Neural-network predictions for real and hypothetical materials (not first-principles results)

Task: estimate the ML-r2SCAN+rVV10 result for BaCaMgPAs (P-42m) (remark: without LO-TO splitting).
Answer: highest phonon wavenumber at q = 0 (without LO–TO splitting) 312 cm^-1

Q: What does ML-r2SCAN and r2SCAN+rVV10 give for Ta₂S₉ (P1̄, #2)?
A: The ε(0) is 7.7.

Q: What does ML-r2SCAN+rVV10 with HSE06 band edges give for Au (111) on cubic perovskite-type KMgF₃ (110)?
A: The n-SBH is 4.29 eV.

Q: What does ML-DFT (r2SCAN) give for TiTaMn₄ (F4̄3m, #216)?
A: The estimated bandgap energy is 0.00 eV.